Estimates, from a fitted model

For each compound: ML-estimated thermal conductivity [W/(m K)]; ML-estimated bulk modulus [GPa]; ML-estimated energy of formation [eV atom⁻¹]; ML-estimated volume per atom [Å³]
NbScS<sub>4</sub> (No. 12), 2.93 48.1 -1.48 21.1
Ho<sub>5</sub>S<sub>7</sub>, 2.31 87 -2.35 21.9
BaSnO<sub>2</sub>, 1.99 51 -2.26 20.1
TaZnP, 8.3 154 -0.63 15.12
Ir<sub>0.36</sub>Sn<sub>0.64</sub>O<sub>2</sub>, 19.4 213 -1.52 11.57
Zn<sub>0.9</sub>Sb<sub>0.1</sub>, 35.1 66 -0.04 16.92
GdNiP, 12.2 109 -1.25 17.35
Cu<sub>0.45</sub>Ag<sub>0.5</sub>In<sub>0.95</sub>Al<sub>0.05</sub>Se<sub>2</sub>, 1.27 51 -0.50 25.7
ZnSi<sub>2</sub>, 15.6 80 0.00 18.11
Pd0.7Ni0.3Se, 1.80 100 -0.37 17.90
YbSbSe<sub>3</sub>, 0.78 45.3 -1.05 26.3
ZnPbCl<sub>4</sub>, 0.62 26.1 -1.30 26.2
PrDy<sub>3</sub>ZrO<sub>8</sub>, 1.54 154 -3.85 14.05
Rb<sub>3</sub>VSe<sub>4</sub>, 0.73 16.8 -1.16 34.4
Zr<sub>0.79</sub>Nd<sub>0.21</sub>O<sub>1.926</sub>, 1.94 165 -3.80 12.64
Ag9BiSe6, 0.202 53 -0.16 22.3
RbAgSe, 0.88 28.1 -0.79 28.4
Ca<sub>0.75</sub>Ba<sub>0.25</sub>Mg<sub>2</sub>Sb<sub>2</sub>, 3.25 38.4 -0.81 29.3
InP0.44Sb0.56, 5.8 57 -0.22 29.9
Sr<sub>2.958</sub>Mn<sub>0.003</sub>Fe<sub>0.099</sub>Ga<sub>0.291</sub>Al<sub>1.649</sub>Si<sub>3</sub>O<sub>12</sub>, 3.34 127 -3.35 12.57
Ba<sub>2</sub>Ge<sub>3</sub>O<sub>8</sub> (No. 14), 2.46 66 -2.47 16.36
MgAl<sub>2</sub>SiTe<sub>6</sub>, 1.08 28.2 -0.58 31.2
NaGdGa<sub>4</sub>S<sub>8</sub>, 1.24 44.0 -1.24 22.0
Nd2Ge2O7, 2.21 133 -2.90 13.26
SnB<sub>2</sub>O<sub>5</sub>, 10.2 184 -2.38 9.04
BaCd<sub>2</sub>Bi<sub>2</sub>, 1.20 36.8 -0.48 32.5
As0.1In1.9SrS4, 1.07 43.6 -1.23 24.5
Na<sub>8</sub>GeTe<sub>6</sub>, 0.80 19.2 -0.88 30.9
CsBiSeS, 0.52 25.3 -0.80 33.7
Ca<sub>5</sub>B<sub>2</sub>Bi<sub>6</sub>, 3.84 38.6 -0.58 29.0
YbMg<sub>2</sub>Pb<sub>2</sub>, 8.8 38.7 -0.39 27.6
Si<sub>2</sub>Ni<sub>5</sub>As<sub>3</sub>, 15.5 149 -0.42 13.16